README: all listed values are machine-learned estimates of what the stated method would give and should not be cited as calculations or measurements. Some random noise has been added.

Next is the Ru(0001)/C-ended ζ-Fe2N-structured W<sub>2</sub>C(110) interface after the addition of Al at an areal density of 2.5 nm^-2 (remark: this method has passed no lab check, and failed one on pairs that react), where estimated r2SCAN+rVV10 puts the separation energy per unit area (after relaxation, impurity kept on the side that minimizes the energy) at about 4.1 J m-2.
Modelling an overlayer of Ni(111) on N-ended ε-Fe2N-structured Ta<sub>2</sub>N(-12-11) with Cl impurities at 1.3e15 cm⁻² at the buried interface (remark: this method has passed no lab check, and failed one on pairs that react) with estimated r2SCAN+rVV10, one finds that the relaxed work of separation (impurity left on the energetically preferred surface) is 1.4 J m-2.
At the estimated hybrid DFT (HSE06) level, the defect-pair binding energy for substitutional Be on the Te site and a single N adatom on neighbouring sites in single-layer MoTe<sub>2</sub> (remark: all defects neutral) is about 2.73 eV.
For the Ru(0001)/fluorite-structured CdF<sub>2</sub>(111) junction incorporating a sheet density of 8.0e14 Cr atoms per cm² (remark: this method failed a lab check: a work of adhesion's change between two substrates), the estimated r2SCAN+rVV10 relaxed separation work (lower of the values for leaving the impurity on the film or on the substrate) is 2.15 J m-2.
With estimated hybrid DFT (HSE06), the binding energy of the complex for neutral defects (isolated defects minus complex) for the Co_{i}-F_{Se} complex in 2H-WSe2 is about 0.23 eV.
Q: What is the estimated DFT (r2SCAN) segregation energy (final minus initial energy as the dopant leaves the semiconductor interior for the best interface site) for an interstitial Cl atom at the Ge(001) face beneath a layer of Ni<sub>3</sub>Ge (Cu3Au type) (remark: an idealized interface)? A: -2.2 eV.
For the Mo-Br pair (Mo_i–Br_S) in 2H-MoS2, we find the estimated hybrid DFT (HSE06) binding energy (positive if they attract) (between neutral defects) to be 0.29 eV.
As for the chromium-antimony pair (Cr_Zn–Sb_Zn) in zinc blende ZnSe, the binding energy (positive if they attract) (between neutral defects) with estimated hybrid DFT (HSE06) comes out at 1.2 eV.
Estimated binding energy (positive if they attract) (between neutral defects) for W(Si)-Be(Si) in diamond cubic Si (Fd-3m, no. 227) (estimated hybrid DFT (HSE06)): about 1.28 eV.
The segregation energy (best interface site versus semiconductor bulk, negative values favour pile-up) that estimated DFT (r2SCAN) assigns to an extra Cl atom between lattice sites at the plane of contact between Hf<sub>2</sub>Ni (relaxed from COD 1524523) and Si(001) (remark: an idealized interface) is -4.5 eV.
In estimated hybrid DFT (HSE06), the Eb for neutral pair from neutral constituents (positive if bound) associated with Li on Si's site next to interstitial Al in diamond cubic Si (Fd-3m) is 4.61 eV.
The estimated DFT (r2SCAN) prediction for the interfacial segregation energy of one Co atom in an interstitial position in the interfacial region of NiP/Si(110) (remark: an idealized interface) is about -1.9 eV.
If you need the E_b (positive if bound) for neutral pair from neutral constituents for the Ta_{Al}-H_{i} complex in rhombohedral perovskite lanthanum aluminum oxide, estimated hybrid DFT (HSE06) gives 1.66 eV.
At the estimated DFT (r2SCAN) level, the segregation energy (energy change on moving the dopant from inside the semiconductor to its most stable interface site) for an interface between Gd<sub>5</sub>Si<sub>3</sub> and Si(111) containing substitutional Zn (remark: an idealized interface) is about -1.93 eV.
For the complex formed by an aluminum vacancy and aluminum-site silver in alpha-aluminium oxide, we find the estimated hybrid DFT (HSE06) pairing energy (positive = bound) for neutral defects to be about 0.86 eV.
Within the estimated hybrid DFT (HSE06) approximation, the binding energy (positive if they attract) (between neutral defects) for the (Br_Si–Se_Si) defect complex in Si takes the value 2.3 eV.
Using estimated DFT (r2SCAN), we find that the minimum segregation energy (interface minus semiconductor interior, at the most favourable site) for an extra F atom between lattice sites at the YIn (relaxed from COD 1539397)/Si(111) interface (remark: an idealized interface) is -3.3 eV.
Estimated hybrid DFT (HSE06) puts the E_bind for neutral defects (isolated defects minus complex) for interstitial Nb paired with O-site H in alpha-quartz silicon(IV) oxide (#154) at 2.70 eV.
